Machine-learning estimates, not calculations

Task: estimate the ML-estimated r2SCAN+rVV10 result for Im-3m Nb(110) on P4/mbm Nb3Si2(110).
Answer: work of separation per unit area 4.4 J m-2

Task: estimate the ML-estimated r2SCAN+rVV10 result for the ZrSi$_{2}$(010) [Cmcm]/VTc(111) [Pm$\bar{3}$m] interface.
Answer: work of separation per unit area 5.4 J m-2

Q: What does ML-estimated r2SCAN+rVV10 give for P63/mcm Zr5Al3C(10-10) on P63/mmc Zr(0001)?
A: The work of separation per unit area is 3.3 J m-2.

Task: estimate the ML-estimated r2SCAN+rVV10 result for the MgGeAs$_{2}$(001) [I$\bar{4}$2d]/FeAs$_{2}$(101) [Pnnm] interface.
Answer: work of separation per unit area 1.9 J m-2

Q: What does ML-estimated r2SCAN+rVV10 give for P63/mmc Ti3AlC2(0001) on Fm-3m K2O(111) (remark: this method failed a lab check: work of separation)?
A: The work of separation per unit area is 0.5 J m-2.

Q: What does ML-estimated r2SCAN+rVV10 give for the Zr$_{3}$Te(110) [I$\bar{4}$]/MgAl$_{2}$C$_{2}$(0001) [P$\bar{3}$m1] interface (remark: this method failed a lab check: work of separation)?
A: The work of separation per unit area is 3.2 J m-2.

Task: estimate the ML-estimated r2SCAN+rVV10 result for the FeNi(101) [P4/mmm]/AgInO$_{2}$(01$\bar{1}$2) [R$\bar{3}$m] interface (remark: this method failed a lab check: work of separation).
Answer: work of separation per unit area 2 J m-2

Task: estimate the ML-estimated r2SCAN+rVV10 result for the WC(10$\bar{1}$1) [P$\bar{6}$m2]/K$_{2}$Te(111) [Fm$\bar{3}$m] interface (remark: this method failed a lab check: work of separation).
Answer: work of separation per unit area 0.6 J m-2

Q: What does ML-estimated r2SCAN+rVV10 give for Pm-3m VTc(111) on Fm-3m CaF2(111) (remark: this method failed a lab check: work of separation)?
A: The work of separation per unit area is 0.7 J m-2.

Q: What does ML-estimated r2SCAN+rVV10 give for the ScTe(10$\bar{1}$1) [P6$_{3}$/mmc]/TiIr$_{3}$(100) [Pm$\bar{3}$m] interface?
A: The work of separation per unit area is 3.9 J m-2.

Task: estimate the ML-estimated r2SCAN+rVV10 result for Pm-3m ScAl3(111) on P-3m1 Sc2C(0001).
Answer: work of separation per unit area 2.7 J m-2

Task: estimate the ML-estimated r2SCAN+rVV10 result for the PtGeSe(010) [Pca2$_{1}$]/RbH(110) [Fm$\bar{3}$m] interface.
Answer: work of separation per unit area 0.3 J m-2

Q: What does ML-estimated r2SCAN+rVV10 give for the interface between Tl(0001) and MoN(0001) (δ-MoN type) (remark: this method has passed no lab check, and failed one on pairs that react)?
A: The interface separation energy is 1.3 J m-2.

Q: What does ML-estimated r2SCAN+rVV10 give for the interface between CuZn(110) and TaSi$_{2}$(0001) (C40 type) (remark: this method has passed no lab check, and failed one on pairs that react)?
A: The interface separation energy is 3.1 J m-2.

Q: What does ML-estimated r2SCAN+rVV10 give for the Ta$_{6}$S(001) [C2/c]/Ti$_{3}$Ge(110) [I$\bar{4}$] interface?
A: The work of separation per unit area is 4.6 J m-2.

Q: What does ML-estimated r2SCAN+rVV10 give for the MnPt(001) [P4/mmm]/SrTl(110) [Pm$\bar{3}$m] interface?
A: The work of separation per unit area is 2.3 J m-2.

Task: estimate the ML-estimated r2SCAN+rVV10 result for the Cr$_{2}$AlC(0001) [P6$_{3}$/mmc]/OsP$_{2}$(010) [Pnnm] interface (remark: this method failed a lab check: work of separation).
Answer: work of separation per unit area 5.1 J m-2

Task: estimate the ML-estimated r2SCAN+rVV10 result for the interface between Pd(111) and KCl(001) (rock salt type) (remark: this method failed a lab check: a work of adhesion's change between two substrates).
Answer: interface separation energy 0.5 J m-2

Task: estimate the ML-estimated r2SCAN+rVV10 result for the LaSn$_{3}$(111) [Pm$\bar{3}$m]/HfSiS(001) [P4/nmm] interface.
Answer: work of separation per unit area 0.6 J m-2

Q: What does ML-estimated r2SCAN+rVV10 give for I4/mmm TiGa3(001) on Pnma TcP3(100) (remark: this method failed a lab check: work of separation)?
A: The work of separation per unit area is 2.5 J m-2.

Q: What does ML-estimated r2SCAN+rVV10 give for Pca21 ZrO2(210) on R-3m BaGeF6(11-20)?
A: The work of separation per unit area is 0.6 J m-2.

Q: What does ML-estimated r2SCAN+rVV10 give for the interface between Pd(001) and YAlO$_{3}$(100) (orthorhombic perovskite type) (remark: this method failed a lab check: a work of adhesion's change between two substrates)?
A: The interface separation energy is 1.5 J m-2.

Q: What does ML-estimated r2SCAN+rVV10 give for I4/mmm TiAl3(112) on C2/m TaSb2(001)?
A: The work of separation per unit area is 3.1 J m-2.

Task: estimate the ML-estimated r2SCAN+rVV10 result for P63/mmc Er(10-10) on Cmcm NbB(010).
Answer: work of separation per unit area 3.5 J m-2